Sr3SnP3 (space group Cm, #8) by ML-r²SCAN and r²SCAN+rVV10 → static dielectric constant κ 17.5